Estimated by a model fitted to DFT

With estimated r2SCAN meta-GGA, we obtain for interstitial iodine diffusion in GaAs [F-43m] (zinc-blende, charge state +1) a migration barrier of 1.15 eV.

Calculations on Ni on Ga's site next to interstitial Cu in wurtzite GaN [P63mc] with ML-estimated HSE06 hybrid DFT yield a binding energy (positive if they attract) (between neutral defects) of 3.25 eV.

Calculations on a chlorine–tellurium defect pair (ClO–TeO) in A-type La2O3 with ML-estimated HSE06 hybrid DFT yield a binding energy (positive if they attract) (between neutral defects) of 0.53 eV.

Calculations on a beryllium–sulfur defect pair (BeMg–SO) in MgO [Fm-3m] with ML-HSE06 hybrid DFT yield a binding energy (positive if they attract) (Be_Mg(+1) + S_O(+3) → Be_Mg–S_O(+4)) of 2.29 eV.

With ML-predicted HSE06 hybrid DFT, we obtain for a sulfur–copper defect pair (S_O–Cu_i) in θ-Al2O3 [C2/m] a binding energy (positive if they attract) (S_O(+2) + Cu_i(+2) → S_O–Cu_i(+4)) of -1.41 eV.

With ML-predicted HSE06 hybrid DFT, we obtain for a silver–gallium defect pair (AgAl–GaAl) in w-AlN a binding energy (positive if they attract) (Ag_Al(+1) + Ga_Al(0) → Ag_Al–Ga_Al(+1)) of 0.03 eV.

Calculations on a silver–chromium defect pair (Ag_Ge–Cr_i) in diamond-cubic Ge with ML-predicted HSE06 hybrid DFT yield a binding energy (positive if they attract) (Ag_Ge(-1) + Cr_i(+1) → Ag_Ge–Cr_i(0)) of 1.44 eV.

Calculations on a niobium–titanium defect pair (NbHf–TiHf) in monoclinic HfO2 with surrogate HSE06 hybrid DFT yield a binding energy (positive if they attract) (Nb_Hf(-1) + Ti_Hf(-2) → Nb_Hf–Ti_Hf(-3)) of -0.35 eV.